Compound, Symmetry, Functional, Remark, Result
"Si0.78125Ge0.21875/Si0.6875Ge0.3125 heterojunction, pseudomorphic on Si0.5Ge0.5(001)", -, ML-HSE06 + SOC, this method failed a lab check, VBM of Si0.78125Ge0.21875 relative to Si0.6875Ge0.3125 0.0 eV
"germanium-antimony-selenium glass (9 at.% Ge, 13 at.% Sb and 78 at.% Se)", -, an ML model of a learned potential, -, mass per unit volume 4.5 g/cc
SrHf0.5Sn0.5O3/CaSnO3 on AgNbO3(001), -, an ML model of a dielectric-dependent hybrid + SOC, this method failed a lab check, VBM of SrHf0.5Sn0.5O3 relative to CaSnO3 0.1 eV
(0 0 1)-oriented Ga6GeBr6 surface, No. 4, ML-r²SCAN+rVV10, -, γ_surf 0.2 J m-2